# Output of a DFT surrogate

- AlTe (aluminium monotelluride) [R3m]: ML-r²SCAN and r²SCAN+rVV10 birefringence Δn 0.41
- Fe2Ge2O7 [P-1]: ML-HSE06 hybrid DFT birefringence Δn 0.08
- Pb3FeSbO7 [Pmma]: ML-r²SCAN+U and HSE06 birefringence Δn 0.05
- ScPSe4 [P21/m]: ML-HSE06 hybrid DFT birefringence Δn 0.43
- CuCaInTe3 [Cm]: ML-HSE06 hybrid DFT birefringence Δn 0.15
- RhOF [P3m1]: ML-HSE06 hybrid DFT birefringence Δn 1.01
- KHI2 [R-3m]: ML-r²SCAN and HSE06 birefringence Δn 0.24
- CoAlMo2O8 [P21]: ML-r2SCAN meta-GGA birefringence Δn 0.22
- Na4ZnP2 [R-3m]: ML-r²SCAN and r²SCAN+rVV10 birefringence Δn 0.45
- KTcO4 [Pnma]: ML-HSE06 hybrid DFT birefringence Δn 0.01
- SrYAgS3 [P21/m]: ML-HSE06 hybrid DFT birefringence Δn 0.10
- Li2MgSiO4 (lithium magnesium orthosilicate) [Pc]: ML-r²SCANh, of the electrons alone, at long wavelengths birefringence Δn 0.02